| compound | symmetry | functional | result |
|---|---|---|---|
| MgZrTi₆ | Amm2, No. 38 | ML-r2SCAN meta-GGA | predicted band gap 0.00 eV |
| MoGaBeTa₃Mg₄ | P4/mmm, No. 123 | ML-r2SCAN meta-GGA | G 54 GPa |